Estimated by a model fitted to DFT

{"compound": "polar orthorhombic HfO2", "system": "P_O substitutional defect in the first coordination shell of the La_Hf substitutional defect", "method": "surrogate HSE06", "binding energy evaluated at the conduction band's bottom [eV]": -0.15}
{"compound": "wurtzite GaN", "system": "F at a site normally held by N adjacent to an extra Be atom between lattice sites", "method": "estimated HSE06", "complex binding energy, F_N(0) + Be_i(+2) → F_N–Be_i(+2) [eV]": 0.7}
{"compound": "4H-SiC", "space_group": "P63mc", "system": "vanadium (V, which isn't a vacancy) on Si's site next to interstitial Cr", "method": "surrogate HSE06", "association energy for (vanadium_Si–Cr_i)^{3+} formed from vanadium_Si^{+} + Cr_i^{2+} (isolated defects minus complex) [eV]": -0.17}
{"compound": "HfZrO4", "space_group": "Pc", "system": "Lu_Hf substitution paired with Sr at a Hf site, an ordered alloy", "method": "ML-HSE06", "fixed-charge binding energy (q = +1) [eV]": 0.46}
{"compound": "α-Al2O3", "system": "Ca substituting for Al next to Na at an Al site", "method": "ML-estimated HSE06", "defect-pair binding energy for Ca_Al(+1) + Na_Al(+1) → Ca_Al–Na_Al(+2) [eV]": 0.99}
{"compound": "monoclinic Ga2O3", "system": "Zr replacing a Ga atom paired with interstitial Cl", "method": "ML-HSE06", "pair binding energy at total charge +1 [eV]": 0.29}
{"compound": "bixbyite In2O3", "system": "interstitial Be next to a Co_i interstitial", "method": "ML-HSE06", "charge-conserving binding energy for Be_i(+2) + Co_i(+1) + 2 e⁻ → Be_i–Co_i(+1) [eV]": -0.23}
{"compound": "zinc-blende ZnTe", "system": "single C atom replacing Zn and Cl on the Te sublattice on neighbouring sites", "method": "estimated HSE06", "energy lowering upon pairing, C_Zn(0) + Cl_Te(-1) → C_Zn–Cl_Te(-1) [eV]": 1.55}
{"compound": "α-quartz GeO2", "space_group": "P3121", "system": "As on O's site next to interstitial Li", "method": "estimated HSE06", "binding energy in the neutral charge state [eV]": 3.33}
{"compound": "zinc-blende GaP", "space_group": "F-43m", "system": "nearest-neighbour pair of substitutional Nb on the Ga site and the Cu_Ga substitutional defect", "method": "ML-HSE06", "binding energy (positive if they attract) (Cu_Ga(-2) + Nb_Ga(0) → Cu_Ga–Nb_Ga(-2)) [eV]": 0.11}
{"compound": "low quartz (SiO2)", "system": "nearest-neighbour pair of one Sr atom in place of a host Si atom and substitutional Zn on the Si site", "method": "estimated HSE06", "pair binding energy (Sr_Si(0) + Zn_Si(-1) → Sr_Si–Zn_Si(-1)) [eV]": 2.08}
{"compound": "hafnon, HfSiO4", "system": "Be on the Hf sublattice as a nearest neighbour of the Y_Hf substitutional defect", "method": "ML-predicted HSE06", "binding energy (positive if they attract) (Be_Hf(-2) + Y_Hf(-1) → Be_Hf–Y_Hf(-3)) [eV]": -0.42}